Rough figures, taken from calculations and perturbed at random

* monoclinic hafnia, La–vacancy complex (La_Hf–V_O): approximate HSE06 binding energy of the complex (> 0 is attractive) for La_Hf⁰ + V_O⁺² -> (La_Hf–V_O)⁺² 0.38 eV